| formula | space group | method | remark | result |
|---|---|---|---|---|
| monoclinic Tl2SrUS4 | P2/m | ML-hybrid DFT (HSE06) | - | predicted electronic band gap 1.97 eV |
| Be3Ru on amorphous Al2O3 with 4.5 O/nm² between them | - | ML-DFT (r2SCAN) | a learned potential made the glass; this method failed a lab check | EWF 3.95 eV |